1. BaSbF7 in P2_1/m, no. 11: ML-r2SCAN formation energy -3.16 eV per atom
2. Tm2VC2 in Pnma, no. 62: ML-r²SCAN+rVV10 formation energy -0.59 eV per atom
3. Nb7C2 in C2/m, no. 12: ML-r2SCAN formation energy -0.31 eV per atom
4. Sc3Ti2N5 in R-3m, no. 166: ML-PBEsol formation energy -2.03 eV per atom
5. Ni14PtZn in Amm2: ML-r2SCAN formation energy -0.01 eV per atom
6. Ba2Cr7O14 in R-3m: ML-r²SCAN+U formation energy -2.43 eV per atom
7. GaGe2Sb in I-42d, no. 122: ML-r²SCAN+rVV10 formation energy -0.01 eV per atom
8. Cs3V5O14 in P31m, no. 157: ML-r²SCAN+rVV10 formation energy -2.58 eV per atom